Values estimated by a neural network (not calculations).

When selenium replacing iodine (Se_I) in monoclinic zirconium diiodide (ZrI₂) (P2₁/m) is calculated with ML-r²SCAN+rVV10 with HSE06 band edges (remark: further charges may be stable), the acceptor ionization energy (0/-) is 0.50 eV.
We ran ML-r²SCAN with HSE06 band edges on antisite lithium on the nitrogen sublattice (Li_N) in tetragonal lithium amide (LiNH₂) (I4̄) (remark: further charges may be stable) and found that its acceptor ionization energy (0/-) is 4.25 eV.
We ran ML-r²SCAN+rVV10 with HSE06 band edges on interstitial oxygen (Oᵢ) in monoclinic BiLiO₂ (P2₁/m) (remark: further charges may be stable) and found that its acceptor ionization energy (0/-) is 1.39 eV.
When interstitial arsenic (Asᵢ) in orthorhombic Cs₂InAsTe (Ima2) is calculated with ML-r²SCAN+rVV10 with HSE06 band edges (remark: further charges may be stable), the acceptor ionization energy (0/-) is 0.99 eV.
We ran ML-HSE on selenium replacing oxygen (Se_O) in rhodium(III) oxide(II) (remark: further charges may be stable) and found that its acceptor ionization energy (0/-) is 2.26 eV.
We ran ML-r²SCAN with HSE06 band edges on antisite gallium on the radium sublattice (Ga_Ra) in tetragonal RaGa₂O₄ (I4̄c2) (remark: further charges may be stable) and found that its acceptor ionization energy (0/-) is 3.20 eV.
When N on O's site in MgGe2O5 (P-1) is calculated with ML-r²SCAN with HSE06 band edges (remark: further charges may be stable), the acceptor ionization energy (0/-) is 2.37 eV.
When tellurium replacing fluorine (Te_F) in hexagonal yttrium fluoride (YF₃) (P6₃/m) is calculated with ML-DD-RSH-CAM (remark: further charges may be stable), the acceptor ionization energy (0/-) is 7.64 eV.
When nitrogen replacing tellurium (N_Te) in rhombohedral BiCrBPTe₆ (R3̄) is calculated with ML-r²SCAN with HSE06 band edges (remark: further charges may be stable), the acceptor ionization energy (0/-) is 0.06 eV.
When antisite silver on the mercury sublattice (Ag_Hg) in orthorhombic Ag₂HgGeS₄ (Pmn2₁) is calculated with ML-r²SCAN with HSE06 band edges (remark: further charges may be stable), the acceptor ionization energy (0/-) is 0.10 eV.
We ran ML-DD-RSH-CAM on S vacancy in AgTlAl2S4 (I-42m) (remark: further charges may be stable) and found that its acceptor ionization energy (0/-) is 2.08 eV.
When cobalt replacing germanium (Co_Ge) in tetragonal GeNbO₄ (I4₁md) is calculated with ML-HSE (remark: further charges may be stable), the acceptor ionization energy (0/-) is 0.40 eV.